CrCuRu2 (P4/mmm, No. 123) / ML-r²SCAN / bulk modulus K 222 GPa
Zr7B8N3 (P-3, No. 147) / ML-r²SCAN / E_f -1.31 eV atom⁻¹
VLuPt6Au2B2 (P6/mmm), (10-12) surface / ML-r²SCAN / work function φ 4.78 eV
LaCeCo2Si2C (Fmm2, No. 42) / ML-r²SCAN / E_f -0.59 eV atom⁻¹
Li4Zr2S6 (P-3m1, No. 164), fluorine dopant on a sulfur site (FS) / ML-r²SCAN with HSE06 band edges (remark: further charges may be stable) / (1+/0) donor level above the valence band 2.21 eV
francium astatide (Pm-3m, No. 221), sulfur interstitial defect (S_i) / an ML model of the study of a defect (r²SCAN, against HSE06's band edges) (remark: further charges may be stable) / mid-gap defect formation energy in the most favourable chemical-potential limit 1.70 eV
lead (001)/rutile-structured silica (110) / ML-r²SCAN+rVV10 (remark: this method failed a lab check) / work of interfacial separation per unit area 0.45 J/m²
Sc10H18N4O2 (P21212) / ML-r²SCAN+rVV10 / E_f -1.20 eV atom⁻¹